Estimates, from a fitted model

Columns: ML-estimated enthalpy of formation [eV/atom]; ML-estimated thermal conductivity λ [W/(m K)]; ML-estimated volume modulus [GPa]; ML-estimated mean atomic volume [Å³]; ML-estimated Debye temperature θ_D [kelvin]
H8TeO8 -0.99 1.74 23.8 8.94 349
Fe7Sr3 0.15 8.4 57 19.88 248
YbKO2 -3.01 4.29 90 15.27 372
TiBr5 -1.15 0.78 7.3 34.8 109
Ta2Pt2O9 -1.93 9.8 228 11.41 400
SrYb2 -0.07 5.6 15.6 44.5 123
AgSe -0.10 2.35 40.8 22.7 152
TlAg9S5 -0.14 0.219 54 20.3 150
Mg6Fe 0.05 18.7 48.4 20.7 392
Ba2SO5 -2.69 1.95 59 16.44 295
Ce3Ti3Hg6Cl8O14 -2.13 1.10 55 18.31 214
Gd3Al2Fe6 -0.22 9.0 86 17.09 313
CaCeO3 -3.56 4.51 120 14.64 452
CeZr2O6 -3.73 4.76 160 12.50 494
In1.5Li0.5 -0.21 86 40.3 22.7 166
PPd3RhPb -0.45 18.5 142 15.95 220
RbPdGaF6 (Pnma, orthorhombic) -2.53 2.00 48.9 14.83 300
Pr2Ti2Se7 -1.64 0.64 66 23.4 239
BaTi12IrO22F10 -3.26 2.36 107 11.82 475
Bi12.5Sm0.98ReO25.02 -1.45 1.03 66 15.99 235
KRhO2 -1.32 7.6 127 12.77 444
Sb13C2 0.19 5.8 38.1 27.1 179
K3MnPdF9 -2.63 1.17 31.5 14.89 271
SrS3H5Cl -0.83 1.22 20.7 16.59 251